Read every value below as a machine-learned estimate of what the stated method would give, not as a calculation or measurement. Some random noise has been added.

Using estimated HSE06, we find that the binding energy Eb (isolated defects minus complex) for neutral pair from neutral constituents for a pair made of lanthanum substituting for silicon and vanadium substituting for silicon in zinc-blende Si0.5Ge0.5 (F-43m, cubic, atomically ordered alloy) is about 1.79 eV.
In the case of a dopant-vacancy complex of composition ZnSe3V in α-germanium, the vacancy-dopant cluster binding energy (amount by which the neutral cluster lies below all its isolated neutral parts) from estimated HSE06 is 7.6 eV.
The value we adopt for the estimated HSE06 pairing energy (neutral defects, positive = bound) of the Bi_Si–Hf_i complex in zinc-blende SiGe (atomically ordered alloy) is 0.12 eV.
The estimated HSE06 prediction for the pairing energy for neutral pair from neutral constituents (> 0 is attractive) of a complex of a Li substitutional and Fe in an interstitial position in germanium is 2.4 eV.
Estimated sequential binding energy (energy with which the preformed neutral cluster holds one further neutral interstitial) for Ge (germanium) containing one Mn atom in an interstitial position attached to the Si4V cluster (estimated HSE06): about 4.5 eV.
Within the estimated HSE06 approximation, the pair binding energy (neutral pair from neutral constituents, energy cost of separating the pair) for the (H_Si–Zn_Si) defect complex in zinc-blende Si₀.₅Ge₀.₅ (atomically ordered alloy) takes the value 1.28 eV.
